formula, space group, theory, compression modulus [GPa]
tetragonal ordered Zr0.5Ti0.5Ga3, "P4/mmm, no. 123", ML-DFT-r2SCAN, 109
tetragonal B2MgO4, "I422, no. 97", ML-DFT-r2SCAN, 159